Estimates for ideal, clean interfaces

With estimated r2SCAN+rVV10, we obtain for cubic GeTe (110)/KI (110) a work of separation per unit area of 0.26 J/m². Calculations on Li (100)/Sr3GeO (010) with estimated r2SCAN+rVV10 (remark: this method failed a lab check: work of separation) yield a work of separation per unit area of 1.03 J/m². With estimated r2SCAN+rVV10, we obtain for Ta2Ni (101)/Ag2F (10-10) a work of separation per unit area of 3.33 J/m². With estimated r2SCAN+rVV10, we obtain for bcc W (110)/TaON (111) (remark: this method failed a lab check: work of separation) a work of separation per unit area of 2.92 J/m².